Neural-network predictions for materials that may not exist.

- Cu2RuGa3 in No. 187: ML-r2SCAN meta-GGA elastic anisotropy index Aᵁ 0.5
- TaPt2In in No. 107: ML-r2SCAN meta-GGA elastic anisotropy index Aᵁ 1.3
- Mg4N2S in Cmcm: ML-r2SCAN meta-GGA elastic anisotropy index Aᵁ 0.4
- Cs2MnSe2 in No. 72: ML-r²SCAN+rVV10 elastic anisotropy index Aᵁ 2.4